Learned estimates of DFT results for possibly hypothetical materials (not calculations)

ML-r2SCAN+rVV10 predicts that Si3MoSe8 in #187 has an electron band mass of 0.70 mₑ.
ML-r2SCAN+rVV10 gives SrTl2Br4 in #12 an electron band mass of 0.60 mₑ.